Estimated by a model fitted to DFT

estimated HSE06 gives the Ag_Si-O_N complex in beta-Si3N4 a stabilization energy of the pair in Ag_Si(0) + O_N(+1) → Ag_Si–O_N(+1) of 1.25 eV. ML-HSE06 gives a Ba_Zr substitution paired with F replacing an O atom in baddeleyite (ZrO2) (remark: shallow levels aren't counted) a +2/+1 thermodynamic level (from VBM) of 0.51 eV. estimated HSE06 predicts that La replacing a Zn atom next to a Na_Zn substitution in wurtzite ZnO (P63mc) has a binding energy with the Fermi level at the valence band's top of 0.49 eV. surrogate HSE06 predicts that P replacing a Si atom next to interstitial Li in α-quartz SiO2 has a binding energy (Fermi level at the conduction band's bottom) of 0.44 eV. ML-predicted HSE06 gives Ti on the W sublattice next to substitutional Y on the W site in 2H-WS2 (P63/mmc) a binding energy at E_F = the conduction band's bottom of -1.65 eV. ML-estimated HSE06 predicts that As on N's site next to Si on Al's site in wurtzite AlN (P63mc) has a defect-pair binding energy for As_N(+2) + Si_Al(+1) → As_N–Si_Al(+3) of -0.85 eV. ML-HSE06 gives the Hf_Ga substitutional defect adjacent to a single Ba atom replacing Ga in β-Ga2O3 (remark: shallow levels aren't counted) a (+1/0) level measured from the valence band maximum of 0.94 eV. surrogate HSE06 predicts that S occupying one C site with the Ni_i defect as its nearest neighbour in C (Fd-3m) (remark: shallow levels aren't counted) has a location of ε(-1/-2) above the valence band edge of 5.19 eV.